Rough figures, taken from calculations and perturbed at random

crystal, space group, case, method, remark, result
tetragonal ZrO2, -, interstitial Zn with charge +2, approximate r2SCAN, "r2SCAN's barrier changed by +0.35 eV from the smaller supercell to the larger, so it may not be converged in the cell's size; With this defect the whole of the smaller supercell can distort from the tetragonal structure, and fall in r2SCAN by 0.3 eV; The lowest form's or the saddle's largest moves, in the smaller cell and then in HSE06, add up to over 0.8 Å, so HSE06's value is less sure", migration enthalpy (in all three dimensions) 2.27 eV
HfZrO4, Pc, "substitutional Ti on the Hf site in the first coordination shell of a single La atom replacing Zr, an ordered alloy", approximate HSE06, -, Fermi-level-dependent binding energy at the conduction band's bottom -0.66 eV
h-BN, P63/mmc, complex of one Si atom in place of a host B atom and a vacant N site at nearest-neighbour separation, approximate HSE06, Si_B–v_N(0) has rearranged away from the named sites, transition level above valence band (+1/0) 1.26 eV
hafnon (HfSiO4), -, F_O-V_O pair, approximate HSE06, -, ε(-1/-2) referenced to the valence band edge 6.18 eV
c-In2O3, -, Sn_In-F_i pair, approximate HSE06, F_i can rearrange into a lower defect, binding energy (positive if they attract) (Sn_In(+1) + F_i(-1) → Sn_In–F_i(0)) 0.26 eV
bixbyite Y2O3, -, single Y vacancy immediately neighbouring substitutional Hf on the Y site, approximate HSE06, the host may rearrange around Hf_Y–v_Y(+1), stabilization energy of the pair in Hf_Y(+1) + v_Y(0) → Hf_Y–v_Y(+1) 0.26 eV
quartz-type GeO2, -, 0 state of Pd atom at an interstitial site, approximate HSE06, -, migration barrier (along [0 0 1]) 0.37 eV
2H-WS2, P63/mmc, nearest-neighbor pair of a vacancy on the W site and a S vacancy, approximate HSE06, -, neutral-state association energy 2.25 eV
YF3, -, "Fe_int carrying total charge 0, orthorhombic, unpaired electrons: 2", approximate HSE06, "The lowest form's or the saddle's largest moves, in the smaller cell and then in HSE06, add up to over 0.8 Å, so HSE06's value is less sure", migration energy (along [0 1 0]) 0.4 eV
wurtzite AlN, P63mc, complex of Mg on the Al sublattice and the Zr_Al substitutional defect at nearest-neighbour separation, approximate HSE06, -, binding energy (positive if they attract) (between neutral defects) 4.69 eV
zinc-blende GaAs, -, nearest-neighbour configuration of Sn substituting for Ga and one Ga atom in place of a host As atom, approximate HSE06, Ga_As–Sn_Ga(-1) can rearrange into a lower defect, binding energy evaluated at mid-gap 0.91 eV
zinc-blende InP, F-43m, Mg in place of one In atom paired with the P vacancy, approximate HSE06, at or just beyond a band edge in HSE06, transition level above valence band (0/-1) 1.62 eV
4H-SiC, P63mc, complex of F at a C site and a F_i interstitial, approximate HSE06, at or just beyond a band edge in HSE06, ε(0/-1) above the valence band maximum 3.56 eV
SnO, -, "Cl interstitial in the -1 charge state, tetragonal", approximate HSE06, -, diffusion barrier (within the (0 0 1) plane) 0.17 eV
Al2O3, R-3c, "+3 state of Co in interstitial configuration, corundum", approximate r2SCAN, "At the highest saddle the closed shell isn't the lowest electronic state; If the spin changes on the way, to 4 unpaired electrons, the barrier in r2SCAN in the smaller cell could be as low as 4.15 eV; If the spin changes on the way, to 2 unpaired electrons, the barrier in r2SCAN could be as low as 3.87 eV; If the spin changes on the way, to 2 unpaired electrons, the barrier in HSE06 could be as low as 3.60 eV", diffusion barrier (along [0 0 1]) 4.19 eV
wurtzite BeO, -, B substituting for Be adjacent to a vacant O site, approximate HSE06, B_Be–v_O can rearrange into a lower defect, binding energy of the neutral pair 1.81 eV
diamond-cubic Ge, Fd-3m, Bi on Ge's site next to C on Ge's site, approximate HSE06, -, E_B (neutral) -0.06 eV
InGaZnO4, P2/m, "nearest-neighbor pair of Sn in place of one Ga atom and a Hf_In substitution, an ordered alloy", approximate HSE06, Hf_In–Sn_Ga(+2) can rearrange into a lower defect, binding energy when E_F lies at the conduction band's bottom 0.1 eV
Si-I, -, Ga_Si-Fe_i complex, approximate HSE06, -, binding energy (positive if they attract) (between neutral defects) 1.58 eV
rutile (TiO2), -, vacancy of O next to interstitial H, approximate HSE06, sensitive to the host's soft mode; the atom fills the vacancy, binding energy in the neutral charge state 0.33 eV
bixbyite Sc2O3, -, aluminum substituting for scandium paired with a vacancy on the scandium site, approximate HSE06, -, (0/-3) level measured from the valence band maximum 1.76 eV
cubic diamond (C), -, V_C vacancy beside a Mg_C substitution, approximate HSE06, Mg_C–v_C(-3) may not be converged, binding energy (positive if they attract) (Mg_C(-2) + v_C(-1) → Mg_C–v_C(-3)) 6.32 eV
β-Ga2O3, C2/m, substitutional Hf on the Ga site next to substitutional N on the O site, approximate HSE06, -, +3/+2 level relative to the VBM 0.66 eV
wurtzite GaN, P63mc, single Ga vacancy adjacent to Mg substituting for Ga, approximate HSE06, the host may rearrange around Mg_Ga–v_Ga(+1); the host may rearrange around Mg_Ga–v_Ga(0); Mg_Ga–v_Ga can rearrange into a lower defect, +1/0 thermodynamic level (from VBM) 1.09 eV
ZrSiO4, I41/amd, vacancy of O next to a vacancy of Zr, approximate HSE06, v_O–v_Zr(-4) may not be converged, transition level above valence band (-2/-4) 4.9 eV
BAs, -, "Si_int(0), zinc-blende", approximate HSE06, -, activation energy for migration (in all three dimensions) 1.36 eV
monoclinic HfO2, -, Sr_Hf–V_Hf complex in charge state -6, approximate HSE06, "The guest and the vacancy have formal charges of one sign, so they may repel, and be kept together only by the definition", migration enthalpy (within the (1 0 0) plane) 2.95 eV
bulk 2H-WSe2, -, Nb_W substitution next to P at a Se site, approximate HSE06, -, transition level above valence band (-1/-2) 0.55 eV
MgO, Fm-3m, Ti at a site normally held by Mg adjacent to the Mg monovacancy, approximate HSE06, -, binding energy associated with Ti_Mg(+2) + v_Mg(-1) → Ti_Mg–v_Mg(+1) 1.16 eV
rhombohedral perovskite LaAlO3, -, vacant Al site beside Sr in place of one La atom, approximate HSE06, the host may rearrange around Sr_La–v_Al(0), "0/-4 level, VBM-referenced 1.09 eV"
zinc-blende CdTe, -, P_Te substitution beside Na on the Cd site, approximate HSE06, -, energy gain upon Na_Cd(-1) + P_Te(-1) + h⁺ → Na_Cd–P_Te(-1) 0.47 eV
β-Si3N4, P63/m, C at a site normally held by N as a nearest neighbour of O occupying one N site, approximate HSE06, -, binding energy associated with C_N(0) + O_N(+1) → C_N–O_N(+1) -0.05 eV